Estimates from a network trained on simulations for known or invented materials

ML-r2SCAN with HSE06 band edges gives Ge(110) covered by PdAs2 (remark: this method failed a lab check) an electron Schottky barrier of 0.62 eV.
ML-hybrid DFT (HSE06) gives tetragonal Ag2AlBO4 (#111) a formation energy per atom of -1.70 eV atom⁻¹.
ML-r2SCAN+rVV10 with HSE06 band edges gives the monolayer InSe/RuO2(110) interface (remark: this method failed a lab check) an electron Schottky barrier of 1.15 eV.
ML-DFT (r2SCAN) gives Mg6Si4C4O7 (P-3m1) (at 300 K) an isotopically pure lattice thermal conductivity of 23.6 W/mK.
ML-r2SCAN+rVV10 gives the (11-1) surface of Sr2Y2Se5 (P21/m) an ionization energy of 5.20 eV.
ML-r2SCAN with hybrid band edges predicts that an a-ZnO1.29Ti0.14/GaAs gate stack (remark: a learned potential made the glass; this method failed a lab check) has a ΔEc (Zn1O1.29Ti0.14 minus GaAs) of -0.15 eV.
ML-DFT (r2SCAN) gives a pair of Sn_Ir and Ir_Sn antisite defects in hexagonal SnIrSe (#175) (charge: 0) a close anti-site pair energy of 3.81 eV.
ML-r2SCAN+rVV10 predicts that a-Sc0.43Nb0.42Zr0.15O1.995 (remark: a learned potential made the glass) has a ΔE_form of -3.34 eV atom⁻¹.
ML-DFT (r2SCAN) gives the dilute limit of Os doping in cubic Mn (#213) an E_sol relative to the pure solute element of -0.34 eV.
ML-r2SCAN with hybrid band edges predicts that an a-P0.9B0.1O2.4/InGaSb2 gate stack (remark: a learned potential made the glass; this method failed a lab check) has a ΔEc (P0.9B0.1O2.4 minus InGaSb2) of 4.59 eV.
ML-r2SCAN+rVV10 predicts that Fm-3m Pt(110) on R-3m KPrTe2(10-14), lattice match 2 (remark: this method failed a lab check) has a separation work of 2.07 J m-2.
ML-r2SCAN with HSE06 band edges predicts that a Ca-on-O antisite defect (Ca_O) in rhombohedral SrCaBiTaO6 (#146) (in the growth regime where the defect forms most readily) (remark: further charges may be stable) has a formation energy for EF in the middle of the band gap of 4.60 eV.
ML-DFT (r2SCAN) predicts that triclinic AgMg(CO3)2 (#2) has a shear modulus of 43.2 GPa.
ML-r2SCAN+rVV10 predicts that the monolayer GaS/1T-TaSe2 interface has an unrelaxed interfacial cleavage energy of 0.26 J m-2.
ML-r2SCAN, quasi-harmonic to first order predicts that tetragonal SrRhCuAs2 (#119) has a r²SCAN orientation-averaged coefficient of linear thermal expansion at 300 K of 16.9 10⁻⁶/K.
ML-DFT (r2SCAN) gives the interface between Ca3Ti and a-HfO2, with 4.5 O/nm² at the interface (remark: a learned potential made the glass) a work of separation with slabs frozen at the interface geometry of 3.26 J m-2.